Machine-learned estimates follow: all values approximate what the named method would give, and none is a calculation or measurement. Some random noise has been added.

The ML-HSE06 result for the binding energy (drop in energy from two distant neutral defects to one neutral pair) of one W atom in place of a host Al atom and the Ti_i defect side by side in LaAlO3 is 1.80 eV.
Based on ML-r2SCAN+rVV10, the relaxed separation energy per unit area for Co(0001) bonded to WSi2(001) (molybdenum disilicide structure) with Si at a dose of 8.1e14 cm^-2 in between (remark: this method has passed no lab check, and failed one on pairs that react) is estimated at 2.8 J/m².
For In0.5Ga0.5As, with In and Ga in alternate (001) planes (the real alloy is mostly random) in which an empty In lattice site has captured a single Cl interstitial, we find the ML-HSE06 binding energy (neutral pair relative to its separate neutral parts, positive if bound) to be 1.7 eV.
In the case of the Rh(111)-on-MgO(110) (rock salt structure) interface carrying 1.2e15 Si atoms per square centimetre (remark: not checked against measurements), the relaxed film-substrate work of separation from ML-r2SCAN is 1.9 J/m2.
When the nearest-neighbour configuration of the Br_Si substitutional defect and Al occupying one Ge site in SiGe (F-43m) is treated with ML-HSE06, the pair binding strength (energy by which the neutral pair lies below its separate neutral constituents) is 1.9 eV.
At the ML-HSE06 level, the pair dissociation energy (energy needed to split the neutral pair into isolated neutral defects) for a single Au interstitial directly beside Sb substituting for N in BN (P63/mmc) is 1.2 eV.
Applied to an extra H atom between lattice sites and substitutional Pd on the Zr site on neighbouring sites in ZrO2 (P21/c) (remark: all defects neutral), ML-HSE06 gives the defect-pair binding energy as 4.8 eV.
Within ML-HSE06, the neutral binding energy (referenced to the two isolated neutral defects, positive if pairing is favoured) for N occupying one O site and Sc substituting for La side by side in LaAlO3 (R-3c) comes to about 0.6 eV.
The ML-HSE06 functional places the pair stabilization energy (energy saved by combining two neutral defects into a neutral complex) for the nearest-neighbour configuration of Sb substituting for O and Mn on the Ge sublattice in quartz-type GeO2 at about 1.6 eV.
For Ir(111) on spinel-type ZnGa2O4(001) with 13.0 C atoms per square nanometre trapped beneath the film (remark: this method failed a lab check: a work of adhesion's change between two substrates), the impurity-modified work of separation at the ML-r2SCAN+rVV10 level of theory is 1.3 J/m².
Based on ML-HSE06, the binding energy (neutral pair relative to its separate neutral parts, positive if bound) for the 1NN complex of one P atom in place of a host Zn atom with one Bi atom in place of a host O atom in wurtzite ZnO is estimated at about 1.9 eV.
For the Fe(110)-on-SrF2(111) (fluorite structure) interface carrying F at a coverage of 1/3 ML (remark: this method failed a lab check: a work of adhesion's change between two substrates), the ML-r2SCAN+rVV10 work of separation is 0.5 J/m2.
The ML-HSE06 data give the pairwise binding energy for one Co atom in place of a host Al atom directly beside substitutional Au on the Al site in Al2O3 (C2/m) (remark: all defects neutral) as 0.6 eV.
Using ML-r2SCAN+rVV10, we find that the relaxed adhesion energy (work per area to split the interface, minimized over which surface keeps the impurity) for the interface between Cu(001) and FeSi-type CoSi(110) containing an amount of Cl equivalent to 3/4 ML (remark: this method has passed no lab check, and failed one on pairs that react) is 1.8 J/m2.
Turning to an interface between amorphous Al0.6Si0.4O1.7 and Si(001) containing the Ti_i defect (remark: an idealized interface; a learned potential made the glass), the ML-r2SCAN interfacial segregation energy (energy at the preferred interface site, taking the semiconductor interior as zero) amounts to -0.2 eV.
ML-r2SCAN work of separation (relaxed separated slabs minus the joined interface, per unit area, with the impurity on its preferred side) for FeB-type TiB(101) covered first with 0.85 ML of F and then with Mg(0001) (remark: not checked against measurements): about 2.1 J/m2.
Note on B on the Si sublattice at the Os/Si(110) interface (remark: an idealized interface): segregation energy per atom (most stable interface position minus a position inside the semiconductor) with ML-r2SCAN is -0.9 eV.
